# Approximate values from a learned model for materials that may not exist

[ML-r2SCAN with HSE06 band edges] SrMoO₄ (I4₁/a), lithium on the strontium site (LiSr), in the growth that favours it most (remark: further charges may be stable): ΔH_f (E_F = E_VBM + E_g/2) = 0.99 eV
[an ML model of a learned potential] Ge₁₄Si₁₆As₃₆Te₃₄ glass: density = 4.66 g/cm³
[ML-r²SCAN] BiGeO₃ (R3), at 300 K: lattice contribution to thermal conductivity in the isotopically pure limit = 2.23 W/m·K
[ML-r²SCAN] Ti3Co9Cu4 (I-4m2): average linear thermal expansion coefficient at 300 K = 11.0 ppm/K
[ML-r2SCAN, quasi-harmonic to first order] W₅O₇ (C2/m): α_V/3 at 300 K (r2SCAN) = 3.9 ppm/K
[ML-r²SCAN] CoS (P6₃/mmc), Co and S on each other's sites, charge: 0: energy required to interchange two atoms on nearby lattice sites = 6.21 eV
[ML-r2SCAN with HSE06 band edges] GaN (P6₃mc), gallium monovacancy (VGa), in the growth that favours it most (remark: further charges may be stable): ΔH_f (E_F = E_VBM + E_g/2) = 7.28 eV
[ML-GGA-PBEsol] Ba₂SrIn₂ (P4/mbm), (100)-oriented surface: surface energy γ = 0.51 J m⁻²
[ML-r2SCAN+rVV10] bcc Cr (110)/cubic SrTiO₃ (100) stack (remark: this method failed a lab check): work of interfacial separation = 2.17 J m⁻²
[ML-r2SCAN+rVV10] Sr(001) on V-ended V2AlC(0001) (211 MAX structure) (remark: this method failed a lab check): work of separation (WoS) = 1.85 J m⁻²
[ML-r2SCAN+rVV10 with HSE06 band edges] P-3m1 Mg3Nb6O11(0001) on P63/mmc MoTe2(0001): valence band offset ΔE_v (positive if lower in MoTe₂) = 0.52 eV
[ML-r²SCAN] (B₂O₃)₀.₄₆(Sc₂O₃)₀.₃₉(P₂O₅)₀.₁₅ glass (remark: a learned potential made the glass): static dielectric constant = 8.4
[ML-r2SCAN+rVV10] Hf (0001)–WSi₂ (001) interface (remark: this method failed a lab check): work of separation (WoS) = 4.43 J m⁻²
[ML-HSE] CoNi₃Rh (R3m): estimated VBM–CBM gap = 0.00 eV
[ML-r²SCAN] Yb2TeO6 (P42/mnm): mean κ_lat at 300 K with no phonon–isotope scattering (r2SCAN phonon BTE) = 10.6 W/m·K
[ML-r2SCAN+U] BaNiO₂ (R3̄m), (101̄4)-oriented surface: ionization potential = 3.23 eV
[ML-r²SCAN] TiMn₂As₄ (C2/m): estimated VBM–CBM gap = 0.00 eV
[ML-r²SCAN] Al₂O₃/largely disordered Ni₃Zr interface, with 4.5 O/nm² at the interface (remark: a learned potential made the glass; this method failed a lab check): effective metal work function = 4.17 eV
[ML-r2SCAN+rVV10] (TiO₂)₀.₅₇(SiO₂)₀.₂₂(ZrO₂)₀.₂₁ glass (remark: a learned potential made the glass): tensile modulus = 107 GPa
[ML-r²SCAN] Al₂O₃/AuTc interface (remark: a learned potential made the glass; this method failed a lab check): effective metal work function = 4.70 eV
[ML-RPBE] Ir4Mo (P-3m1), (0001) surface: DFT-RPBE CO adsorption energy = -1.62 eV
[ML-r2SCAN+rVV10 with HSE06 band edges] hexagonal Tb (0001)/orthorhombic CaH₂ (100) (remark: this method failed a lab check; 4f levels left out): electron injection barrier = 1.01 eV
[ML-r2SCAN+rVV10] cubic BaSnO₃ (100)/TiO₂ (112) [I4₁/amd] stack (remark: this method failed a lab check): work of interfacial separation = 1.30 J m⁻²
[ML-r²SCAN] Tb₂ZnPb₃ (Cmmm), (111)-oriented surface: work function Φ = 3.71 eV
[ML-r²SCAN] amorphous Si56Ta36Mg8 oxynitride with 33% N (remark: a learned potential made the glass): estimated band gap including tail states = 2.51 eV
[ML-r2SCAN+rVV10] amorphous Zr76Al14Ni10 oxide (remark: a learned potential made the glass): tensile modulus = 140 GPa
[ML-GGA-PBEsol] NbReB2 (Pmc21): K_0 = 327 GPa
[ML-r2SCAN+rVV10] CsHgScCl6 (P312): estimated VBM–CBM gap = 3.27 eV
[ML-r²SCAN] Co₅Ni₃ (Cmmm): rigidity modulus = 100 GPa
[ML-r²SCAN] (Al₂O₃)₀.₇₃₃(La₂O₃)₀.₁₇₁(SiO₂)₀.₀₉₅ glass (remark: a learned potential made the glass): estimated band gap including tail states = 4.17 eV
[ML-r²SCAN] ZrO₂/BeW interface (remark: a learned potential made the glass; this method failed a lab check): effective metal work function = 3.92 eV
[ML-r²SCAN] SrCuAgGe₂ (I4̄m2): formation energy per atom = -0.35 eV per atom